Machine-learning estimates, not calculations

{"compound": "wurtzite ZnO", "space_group": "P63mc", "system": "Al on Zn's site next to As on O's site", "method": "ML-estimated HSE", "remark": "shallow levels aren't counted", "transition level above valence band (+2/+1) [eV]": 0.35}
{"compound": "HfZrO4", "space_group": "Pc", "system": "Be on Zr's site next to Lu on Hf's site, an ordered alloy", "method": "ML-predicted HSE", "binding energy (positive if they attract) (Be_Zr(+1) + Lu_Hf(-1) → Be_Zr–Lu_Hf(0)) [eV]": 1.07}
{"compound": "titanium(IV) oxide", "space_group": "No. 141", "system": "interstitial chlorine diffusion, anatase, q = +3", "method": "estimated r²SCAN", "migration barrier [eV]": 1.5}
{"compound": "monoclinic hafnium(IV) oxide", "system": "hafnium-site silver neighboring hafnium-site yttrium (AgHf–YHf)", "method": "ML-HSE", "remark": "shallow levels aren't counted", "transition level above valence band (-2/-3) [eV]": 2.09}
{"compound": "diindium trioxide", "space_group": "No. 206", "system": "interstitial tungsten diffusion, bixbyite, q = +6", "method": "ML-r²SCAN", "migration barrier [eV]": 1.76}
{"compound": "4H-SiC", "space_group": "P63mc", "system": "P on C's site next to S on Si's site", "method": "estimated HSE", "remark": "shallow levels aren't counted", "transition level above valence band (+3/+2) [eV]": 0.99}
{"compound": "m-zirconium(IV) oxide", "system": "zirconium-site germanium neighboring oxygen-site tellurium (GeZr–TeO)", "method": "surrogate HSE", "binding energy (positive if they attract) (Ge_Zr(0) + Te_O(+2) → Ge_Zr–Te_O(+2)) [eV]": 1.72}
{"compound": "gallium monophosphide", "system": "diffusion of gallium-site hafnium via gallium vacancies, q = -2", "method": "estimated r²SCAN", "migration barrier [eV]": 2.11}
{"compound": "gallium mononitride", "system": "gallium-site boron neighboring interstitial nickel (B_Ga–Ni_i)", "method": "ML-predicted HSE", "remark": "shallow levels aren't counted", "transition level above valence band (+1/0) [eV]": 1.93}
{"compound": "α-aluminum(III) oxide", "space_group": "No. 167", "system": "aluminum-site strontium neighboring interstitial sodium (Sr_Al–Na_i)", "method": "ML-estimated HSE", "remark": "shallow levels aren't counted", "transition level above valence band (+2/+1) [eV]": 0.52}
{"compound": "quartz (silicon(IV) oxide)", "space_group": "No. 154", "system": "silicon-site silver neighboring silicon-site tin (AgSi–SnSi)", "method": "ML-predicted HSE", "binding energy (positive if they attract) (Fermi level at mid-gap) [eV]": 0.27}
{"compound": "wurtzite AlN", "space_group": "P63mc", "system": "Sc on Al's site next to Ta on Al's site", "method": "ML-predicted HSE", "binding energy (positive if they attract) (Sc_Al(0) + Ta_Al(0) → Sc_Al–Ta_Al(0)) [eV]": 0.42}
{"compound": "beta-Ga2O3", "space_group": "C2/m", "system": "Ga on O's site next to Ti on Ga's site", "method": "ML-predicted HSE", "binding energy (positive if they attract) (Ga_O(-1) + Ti_Ga(+1) → Ga_O–Ti_Ga(0)) [eV]": 0.9}
{"compound": "zinc-blende GeSi", "space_group": "No. 216", "system": "germanium-site tin neighboring interstitial oxygen (Sn_Ge–O_i), ordered alloy structure", "method": "ML-HSE", "binding energy (positive if they attract) (Fermi level at the conduction band's bottom) [eV]": 0.02}
{"compound": "zirconium(IV) silicate", "space_group": "No. 141", "system": "silicon-site arsenic neighboring silicon-site niobium (AsSi–NbSi)", "method": "estimated HSE", "binding energy (positive if they attract) (As_Si(-1) + Nb_Si(+1) → As_Si–Nb_Si(0)) [eV]": 0.77}
{"compound": "β-Si3N4", "space_group": "P63/m", "system": "B on Si's site next to interstitial K", "method": "surrogate HSE", "remark": "shallow levels aren't counted", "transition level above valence band (+1/0) [eV]": 0.4}
{"compound": "Y3Al5O12", "space_group": "Ia-3d", "system": "Sb migration by the interstitial mechanism, garnet, charge +1", "method": "estimated HSE", "migration barrier [eV]": 0.81}
{"compound": "hexagonal La2O3", "space_group": "P-3m1", "system": "Ti on La's site next to interstitial Cl", "method": "estimated HSE", "remark": "shallow levels aren't counted", "transition level above valence band (-1/-2) [eV]": 4.53}
{"compound": "elemental silicon", "system": "substitutional silver dopant neighboring a substitutional nitrogen dopant (AgSi–NSi)", "method": "estimated HSE", "remark": "shallow levels aren't counted", "transition level above valence band (+1/0) [eV]": 0.19}